Surrogate-model predictions

| Crystal | Symmetry | Case | Theory | Remark | Result |
|---|---|---|---|---|---|
| diamond cubic Si | Fd-3m | Ni_i-Si_i complex | estimated HSE06 | shallow levels aren't counted | thermodynamic +2/0 level above the valence band 0.49 eV |
| zinc-blende GaAs | F-43m | Zr_Ga-Zr_Ga complex | estimated HSE06 | - | energy released by the reaction Zr_Ga(+1) + Zr_Ga(+1) + e⁻ → Zr_Ga–Zr_Ga(+1) -0.14 eV |
| polar orthorhombic HfO2 | - | Ag at a Hf site next to a C atom occupying a Hf site | ML-estimated HSE06 | - | binding energy (positive if they attract) (Ag_Hf(-3) + C_Hf(0) → Ag_Hf–C_Hf(-3)) 0.95 eV |
| diamond-cubic Ge | Fd-3m | K replacing a Ge atom beside Ag on the Ge site | ML-estimated HSE06 | shallow levels aren't counted | 0/-1 transition level relative to the CBM (downward) 0.42 eV |
| monoclinic ZrO2 | - | single Cd atom replacing Zr as a nearest neighbour of substitutional Sc on the Zr site | estimated HSE06 | - | binding energy for E_F pinned at mid-gap -0.27 eV |
| bulk 2H-MoS2 | - | interstitial Cu as a nearest neighbour of an extra Cl atom between lattice sites | estimated HSE06 | - | binding energy (positive if they attract) (Fermi level at the conduction band's bottom) 0.64 eV |
| 4H-SiC | - | nearest-neighbour pair of the Mn_i defect and one C atom in place of a host Si atom | ML-predicted HSE06 | shallow levels aren't counted | location of ε(+3/+2) above the valence band edge 0.31 eV |
| α-quartz SiO2 | - | Fe interstitial paired with an extra O atom between lattice sites at nearest-neighbour distance | estimated HSE06 | shallow levels aren't counted | transition level above valence band (-1/-2) 6.72 eV |
| C | Fd-3m | Ti migration by the vacancy mechanism, diamond-cubic, on C's site, paired with a vacancy of C, charge +2 | ML-HSE06 | - | activation energy for migration 9.18 eV |
| wurtzite GaN | - | interstitial H beside Te replacing a N atom | ML-estimated HSE06 | - | pair binding energy (Te_N(+1) + H_i(-1) → Te_N–H_i(0)) 1.02 eV |
| θ-Al2O3 | - | Fe on Al's site next to interstitial Co | surrogate HSE06 | - | binding energy (positive if they attract) (Fermi level at the valence band's top) -0.79 eV |
| beta-Ga2O3 | C2/m | nearest-neighbor pair of a cobalt atom at an interstitial site and substitutional fluorine on the oxygen sublattice | ML-estimated HSE06 | - | reaction energy gain for F_O(+1) + Co_i(+1) + 2 e⁻ → F_O–Co_i(0) -0.27 eV |
| wurtzite ZnO | - | Ti substituting for Zn beside Ag on the Zn site | ML-estimated HSE06 | shallow levels aren't counted | +2/+1 level relative to the VBM 0.32 eV |
| wurtzite AlN | - | Li substituting for Al in the first coordination shell of the Mo-on-Al substitution | ML-estimated HSE06 | - | defect-pair binding energy for Li_Al(-1) + Mo_Al(+2) → Li_Al–Mo_Al(+1) 2.35 eV |
| GeO2 | - | Te on O moving with a neighbouring V_O [+2], α-quartz | ML-r2SCAN | - | migration barrier 3.08 eV |
| bulk hexagonal BN | - | Hf-on-B substitution next to P on the B sublattice | ML-estimated HSE06 | - | reaction energy gain for Hf_B(-1) + P_B(0) → Hf_B–P_B(-1) 1.66 eV |